None of the values below was calculated or measured; each is a machine-learned estimate of what the named method would yield. Some random noise has been added.

We consider Ga at a site normally held by Si at the interface between V2C and Si(001) (remark: an idealized interface), for which the ML-estimated r2SCAN interface segregation energy (lowest-energy interface site minus semiconductor bulk site) is about -1.2 eV.
In the case of one Be atom in place of a host Ge atom where PdCu meets Ge(001) (remark: an idealized interface), the energy of segregation (dopant at the optimal interface site minus dopant in the semiconductor) from ML-estimated r2SCAN is about -1.0 eV.
We report the ML-estimated r2SCAN segregation energy (negative when the best interface site is more stable than a site inside the semiconductor) for one F atom in an interstitial position at the boundary between Si(001) and a film of V3Ge (relaxed from COD 1538974) (remark: an idealized interface) as -1.4 eV.
Evaluating the dopant segregation energy (positive if the dopant prefers the semiconductor interior to every interface site) for interstitial Nb at the plane of contact between Cd and Si(111) (remark: an idealized interface) with ML-estimated r2SCAN gives -1.3 eV.
What does ML-estimated r2SCAN give for the minimum segregation energy (interface minus semiconductor interior, at the most favourable site) of interstitial O at the interface between Pd and Si(111) (remark: an idealized interface)? -0.02 eV.
The ML-estimated r2SCAN result for the dopant segregation energy of substitutional Bi at the Ge(001) face beneath a layer of Al (remark: an idealized interface) is -1.4 eV.
Q: What is the ML-estimated r2SCAN interfacial dopant segregation energy for Ga on the Si sublattice sitting between the V3Si film and the SiGe(001) surface (remark: an idealized interface)? A: -0.74 eV.
